Estimates for ideal, clean interfaces

ZnSnP2(100) on an AgCl(100) substrate was studied in ML-r2SCAN+rVV10, where its W_sep equals 0.74 J/m^2.

BeS(110) on a KTbS2(10-14) substrate was studied in ML-r2SCAN+rVV10, where its W_sep equals 0.35 J/m^2.

Within ML-r2SCAN+rVV10, I4/m Ti4O5(001) on I4/mcm Pt3Ge(101) is found to have a W_sep of 2.74 J/m^2.

the C40-type VSi2(0001)–CuAu(101) interface was studied in ML-r2SCAN+rVV10 (remark: this method has passed no lab check, and failed one on pairs that react), where its W_sep equals 2.91 J/m^2.